## In (001)/single-layer SnO junction
ML-r2SCAN+rVV10 with HSE06 band edges results
remark: this method failed a lab check
n-type Schottky barrier height: 1.67 eV

## Dy5Cr(BO3)6 in #147
ML-HSE06 results
high-frequency dielectric constant ε∞: 3.35

## manganese tetrathiomolybdate in #13
ML-r2SCAN results
estimated electronic band gap: 0.00 eV

## ZnAl4O7 in #1, at a temperature of 300 K
ML-r2SCAN results
isotopically pure lattice thermal conductivity: 11.8 W m-1 K-1

## Y2Rh2Cu3 in #12, (001) face
ML-r2SCAN results
workfunction: 3.83 eV

## melt-quenched amorphous Sn0.5In0.41Si0.09O1.795
ML-r2SCAN results
remark: a learned potential made the glass
ε(0): 14.4

## amorphous Ti60Te21Y19 oxide
ML-r2SCAN results
remark: a learned potential made the glass
ε(0): 24.9

## LiF (100) on GdTaO4 (001), coincidence cell 3
ML-r2SCAN+rVV10 results
remark: this method failed a lab check
ideal work of separation (W_sep): 0.68 J/m²